Machine-learning estimates, not calculations

1. BN (space group P63/mmc), Cr migration by the interstitial mechanism, hexagonal, charge +2: surrogate r²SCAN migration barrier 0.46 eV
2. monoclinic HfO2, lithium interstitial neighboring a missing oxygen atom: ML-predicted HSE06 binding energy for v_O^{0} + Li_i^{+} ⇌ (v_O–Li_i)^{+} (positive if bound) 0.69 eV
3. monoclinic ZrO2, vanadium interstitial neighboring a potassium interstitial: estimated HSE06 binding energy for K_i^{+} + vanadium_i^{+} ⇌ (K_i–vanadium_i)^{2+} (positive if bound) 0.02 eV
4. AlN (aluminum nitride), selenium-for-nitrogen substitution neighboring a sulfur-for-nitrogen substitution: ML-predicted HSE06 (remark: shallow levels aren't counted) donor level (+/0) above E_v 5.08 eV
5. A-La2O3, zinc-for-lanthanum substitution neighboring an iron-for-lanthanum substitution: surrogate HSE06 binding energy for Fe_La^{-} + Zn_La^{-} ⇌ (Fe_La–Zn_La)^{2-} (positive if bound) 0.19 eV
6. MgO (magnesium oxide), indium-for-magnesium substitution neighboring a carbon-for-oxygen substitution: ML-HSE06 binding energy for C_O^{2-} + In_Mg^{+} ⇌ (C_O–In_Mg)^{-} (positive if bound) 1.91 eV
7. GaAs (gallium arsenide), nitrogen-for-arsenic substitution neighboring a carbon-for-gallium substitution: ML-predicted HSE06 binding energy for neutral defects (positive if bound) 0.37 eV
8. alpha-quartz SiO2 (space group P3221), Nb on Si's site next to interstitial vanadium (V, which isn't a vacancy): surrogate HSE06 binding energy for E_F = E_v + E_g/2 (positive if bound) 0.42 eV
9. wurtzite BeO, interstitial indium (In_i) diffusion, singly positive: ML-predicted r²SCAN migration barrier 1.08 eV
10. beta-Si3N4, cadmium-for-silicon substitution neighboring a carbon-for-silicon substitution: ML-HSE06 binding energy for C_Si^{0} + Cd_Si^{2-} ⇌ (C_Si–Cd_Si)^{2-} (positive if bound) 0.75 eV
11. ZnO (zinc oxide), sodium interstitial neighboring a chlorine-for-oxygen substitution: surrogate HSE06 binding energy for p-type limit, E_F = E_v (positive if bound) -0.43 eV
12. tetragonal SrTiO3 (space group I4/mcm), N on O's site next to interstitial Fe: ML-predicted HSE06 (remark: shallow levels aren't counted) transition level (4+/3+) above E_v 1.51 eV
13. anatase TiO2, vacancy-mediated fluorine diffusion on the oxygen sublattice, singly positive: surrogate r²SCAN migration barrier 2.34 eV
14. tungstenite (WS2) (space group No. 194), tantalum-for-tungsten substitution neighboring a boron-for-tungsten substitution: ML-predicted HSE06 (remark: shallow levels aren't counted) triple acceptor level (2−/3−) above E_v 1.16 eV
15. InP (indium phosphide), yttrium-for-indium substitution neighboring a sulfur-for-phosphorus substitution: surrogate HSE06 binding energy for neutral defects (positive if bound) 0.15 eV
16. beta-Ga2O3 (space group No. 12), fluorine interstitial neighboring an indium-for-gallium substitution: estimated HSE06 (remark: shallow levels aren't counted) acceptor level (0/−) above E_v 1.27 eV
17. HfZrO4 (space group Pc), Fe migration by the interstitial mechanism, ordered ferroelectric, charge +3: surrogate r²SCAN migration barrier 2.47 eV
18. cubic In2O3, lanthanum-for-indium substitution neighboring a boron-for-indium substitution: surrogate HSE06 binding energy for neutral defects (positive if bound) 0.46 eV
19. Si2N2O (space group Cmc21), Sn on Si's site next to Te on O's site: surrogate HSE06 (remark: shallow levels aren't counted) transition level (0/2−) above E_v 4.71 eV
20. 4H-SiC, zinc-for-carbon substitution neighboring a fluorine-for-carbon substitution: ML-estimated HSE06 binding energy for F_C^{3+} + Zn_C^{-} ⇌ (F_C–Zn_C)^{2+} (positive if bound) 2.32 eV
21. CuAu-I ordered In0.5Ga0.5As (space group No. 115), lithium-for-indium substitution neighboring a copper-for-indium substitution, ordered arrangement of the alloy atoms: ML-estimated HSE06 (remark: shallow levels aren't counted) acceptor level (0/−) above E_v 0.15 eV
22. GaN (gallium nitride), sodium-for-gallium substitution neighboring a manganese-for-gallium substitution: ML-predicted HSE06 binding energy for Mn_Ga^{-} + Na_Ga^{2-} ⇌ (Mn_Ga–Na_Ga)^{3-} (positive if bound) -0.93 eV
23. ZnTe (space group F-43m), P on Zn's site next to Si on Te's site: ML-predicted HSE06 (remark: shallow levels aren't counted) transition level (−/3−) above E_v 2 eV
24. rutile SnO2 (space group P42/mnm), Ca on Sn's site next to Ta on Sn's site: ML-HSE06 (remark: shallow levels aren't counted) acceptor level (0/−) above E_v 0.85 eV